Approximate values: calculated results with some random noise added.

For reference, the approximate HSE E$_b$ (neutral defects, positive if bound) for a complex of an interstitial H atom and N incorporated on the O sublattice in theta-alumina is 5.52 eV.
Evaluating the energy on the Ga site in the third GaN atomic layer relative to the main interface site for a substitutional Cd impurity (Ga or In site) at the In$_{0.25}$Ga$_{0.75}$N/GaN(0001) interface (2D concentration of 2.85×10¹⁴ atoms per cm²) (remark: a nearly equal site gives another shift) with approximate r²SCAN gives 0.12 eV.
The predicted E$_v$(Hg$_{0.0625}$Mg$_{0.9375}$S) - E$_v$(Cd$_{0.125}$Mg$_{0.875}$S) for a Hg$_{0.0625}$Mg$_{0.9375}$S/Cd$_{0.125}$Mg$_{0.875}$S heterostructure on Zn$_{0.5625}$Cd$_{0.4375}$S(001), using approximate HSE06 + SOC, is 0.03 eV.
Entry for a Bi$_2$Te$_3$/Sb$_2$Te$_2$Se van der Waals heterostructure: approximate r2SCAN+rVV10 with HSE06 band edges E$_c$(Bi$_2$Te$_3$) - E$_c$(Sb$_2$Te$_2$Se) = -0.67 eV.
Next is a complex of a missing Zn atom and a Ga-on-Zn antisite defect in InGaZnO$_4$ (IGZO) (P2/m, ordered mixed crystal) (remark: the host may rearrange around Ga_Zn–v_Zn(+2); a lower state of Ga_Zn–v_Zn(+2) may be missing), where approximate HSE puts the metastable (2+/+) double donor level below the conduction band at about 2.11 eV.
The predicted interfacial segregation energy relative to bulk Si$_{0.5}$Ge$_{0.5}$ for Zn in place of Ge or Si at the interface of Si0.5Ge0.5 on Si(111) (0.65×10¹⁴ per cm²) (remark: the alloy is an ordered stand-in), using approximate r²SCAN, is about 0.05 eV.
Method: approximate r²SCAN; property: E$_b$ (S$_{O}^{×}$ + S$_{O}^{•}$ ⇌ (S$_{O}$–S$_{O}$)$^{•}$, positive if bound); structure: a complex of S incorporated on the O sublattice and S incorporated on the O sublattice in low quartz (silica); value: 0.86 eV.
As for the S_Si defect with 1 Ge and 3 Si in its coordination shell at site 3 in plane 5 of the Si$_{0.5}$Ge$_{0.5}$/a-Ti$_{0.50}$(Si,Ge)0.50 junction (wide sample 3), the electron Schottky barrier shift Δφ$_{Bn}$ with approximate HSE06 + SOC comes out at about -0.58 eV.
Using approximate r²SCAN, we find that the diffusional activation energy for migration of the Cu$_{Co}$–V$_{Co}$ pair in Co (cobalt) (P6$_3$/mmc, hcp) is 2.5 eV.
Our approximate r²SCAN estimate of the energy of an interstitial in Si away from the interface, relative to the main interface site for Li as an interstitial at the interface of Si0.5Ge0.5 on Si(001) (1.69×10¹⁴ per cm²) (remark: the alloy is an ordered stand-in) is about 0.06 eV.
The entry for substitutional As on Si site 1 of plane 4, with 4 Si nearest neighbors, in wide sample 10 of an amorphous Ti$_{0.50}$Si$_{0.50}$ contact to Si records the approximate r2SCAN (VASP, relaxed) electron Schottky barrier shift Δφ$_{Bn}$ as about -0.36 eV.
Modelling a native O interstitial in monoclinic hafnium oxide (P2$_1$/c) with approximate HSE, one finds that the (0/2-) transition level below the conduction band is 3.41 eV.
If approximate r²SCAN is used for migration of the Si$_{Ni}$–V$_{Ni}$ pair in Ni (nickel) (Fm-3m, fcc), the resulting solute-vacancy binding energy (positive when binding is favorable) is 0.19 eV.
The table lists the approximate r²SCAN energy difference ΔE (Al site in the bulk-like region of In$_{0.5}$Al$_{0.5}$P minus main interfacial site) for Mg in place of Al, Ga or In at the interface of In0.5Al0.5P on In0.5Ga0.5P(001) (1.55×10¹⁴ per cm²) as about 0.07 eV.
